Rough figures, taken from calculations and perturbed at random.

Density functional theory with approximate HSE06 + SOC puts the Ec(In0.375Al0.625As0.5P0.5) - Ec(AlAs0.5625P0.4375) for the interface of AlAsP (43.75% P) with In0.375Al0.625As0.5P0.5 grown on AlAs0.5625P0.4375(001) at about 0.1 eV.
Turning to a bilayer with ZrSeS on top of MoSTe (remark: unreliable, as it has next to no gap), the approximate r2SCAN+rVV10 with HSE06 band edges Ec(ZrSeS) - Ec(MoSTe) amounts to about -1.1 eV.
According to approximate HSE06, the binding energy of the complex for neutral pair from neutral constituents (> 0 is attractive) for a defect pair of tin on a lattice site and interstitial hydrogen (Sn(Ge)–H(i)) in Ge equals 0.39 eV.
Question: For tin in tungsten at 550 K, what is the Gibbs energy of GB segregation in approximate r2SCAN? Answer: -1.78 eV.
Note on a defect pair of oxygen-site sulfur and interstitial copper (S(O)–Cu(i)) in alpha-quartz SiO2 (remark: the host may rearrange around S_O–Cu_i(-1)): (1+/1-) transition level above the valence band with approximate PBE0 is 6.08 eV.
Within the approximate r2SCAN approximation, the energy for Al-site substitution in the Al0.5Ga0.5As interior with respect to the main interfacial site for beryllium sitting on aluminum or gallium sites where the Al0.5Ga0.5As layer meets the underlying GaAs(001) (1.56×10¹⁴ atoms/cm²) takes the value 0.1 eV.
Note on a defect pair of aluminum-site hafnium and interstitial hydrogen (Hf(Al)–H(i)) in alpha-Al2O3 (R-3c): binding energy of the complex for neutral pair from neutral constituents (> 0 is attractive) with approximate HSE06 is about 3.98 eV.
Based on approximate r2SCAN, the (0/1-) acceptor level above the valence band for arsenic-site oxygen (O(As)) in AlAs is estimated at about 1.69 eV.
